Surrogate-model predictions for materials that may not exist.

With ML-r²SCAN+rVV10, we obtain for orthorhombic TlAgTe(001) grown on rhombohedral CrCl3(0001) (remark: this method failed a lab check) a work of separation of 0.3 J/m².
Calculations on tetragonal Ti2N(110) grown on cubic AlAs(110) with ML-r²SCAN+rVV10 (remark: this method failed a lab check) yield a work of separation of 2.8 J/m².
Calculations on Pnnm RuSb2(010) on P63mc BeO(10-10) with ML-r²SCAN+rVV10 (remark: this method failed a lab check) yield a work of separation of 0.4 J/m².
Calculations on Fm-3m Mg2Sn(110) on Fm-3m K2GeF6(110) with ML-r²SCAN+rVV10 (remark: this method failed a lab check) yield a work of separation of 0.6 J/m².
Calculations on trigonal SrMg2Sb2(0001) grown on monoclinic Ag2SiS3(10-1) with ML-r²SCAN+rVV10 (remark: this method failed a lab check) yield a work of separation of 0.7 J/m².
With ML-r²SCAN+rVV10, we obtain for tetragonal ZnGeP2(110) grown on cubic LiCl(100) (remark: this method failed a lab check) a work of separation of 0.2 J/m².
With ML-r²SCAN+rVV10, we obtain for cubic GaAs(110) grown on cubic C(110) (remark: this method failed a lab check) a work of separation of 2.6 J/m².
With ML-r²SCAN+rVV10, we obtain for Cmcm Ta3N5(110) on R3c LiNbO3(11-20) (remark: this method failed a lab check) a work of separation of 1.8 J/m².
Calculations on orthorhombic Ag3Sn(001) grown on α-Ti3AlC2(0001) with ML-r²SCAN+rVV10 (remark: this method failed a lab check) yield a work of separation of 3.3 J/m².
Calculations on orthorhombic ZnGeN2(010) grown on tetragonal Bi2O2Se(112) with ML-r²SCAN+rVV10 (remark: this method failed a lab check) yield a work of separation of 1.1 J/m².
With ML-r²SCAN+rVV10, we obtain for δ-NbN(100) grown on hexagonal Ru(0001) (remark: this method failed a lab check) a work of separation of 3.4 J/m².
With ML-r²SCAN+rVV10, we obtain for I4/mmm Ca4Sb2O(001) on P63/mmc BN(0001) (remark: this method failed a lab check) a work of separation of 0.3 J/m².
Calculations on orthorhombic BaBr2(001) grown on cubic CaO(100), fit 2 with ML-r²SCAN+rVV10 (remark: this method failed a lab check) yield a work of separation of 0.4 J/m².
Calculations on P-31m PbSb2O6(11-20) on P42/mnm MgF2(110) with ML-r²SCAN+rVV10 (remark: this method failed a lab check) yield a work of separation of 0.8 J/m².
Calculations on orthorhombic TlI(001) grown on monoclinic Ga2O3(100) with ML-r²SCAN+rVV10 (remark: this method failed a lab check) yield a work of separation of 0.4 J/m².
With ML-r²SCAN+rVV10, we obtain for orthorhombic Ag2BaSnS4(010) grown on Chevrel-phase Mo3Te4(11-20) (remark: this method failed a lab check) a work of separation of 0.4 J/m².
Calculations on hexagonal Sc5Si3(0001) grown on hexagonal AuSn(0001) with ML-r²SCAN+rVV10 (remark: this method failed a lab check) yield a work of separation of 3.0 J/m².
Calculations on fcc Al(111) grown on cubic BaNbO3(100) with ML-r²SCAN+rVV10 (remark: this method failed a lab check) yield a work of separation of 1.5 J/m².
Calculations on fcc Au(111) grown on rhombohedral SnSb2Te4(0001) with ML-r²SCAN+rVV10 (remark: this method failed a lab check) yield a work of separation of 0.8 J/m².
Calculations on trigonal SnS2(0001) grown on trigonal BaZnO2(10-10) with ML-r²SCAN+rVV10 (remark: this method failed a lab check) yield a work of separation of 0.5 J/m².
Calculations on Pm-3m YZn(100) on Fm-3m YSb(100) with ML-r²SCAN+rVV10 (remark: this method failed a lab check) yield a work of separation of 1.7 J/m².
Calculations on Pm-3m YPt3(111) on I4/mmm In(001) with ML-r²SCAN+rVV10 (remark: this method failed a lab check) yield a work of separation of 2.6 J/m².
Calculations on cubic TbHg(111) grown on MAX-phase V2GaC(0001) with ML-r²SCAN+rVV10 (remark: this method failed a lab check) yield a work of separation of 3.0 J/m².
With ML-r²SCAN+rVV10, we obtain for cubic AlAs(110) grown on chalcopyrite-type CuPN2(110), fit 2 (remark: this method failed a lab check) a work of separation of 1.4 J/m².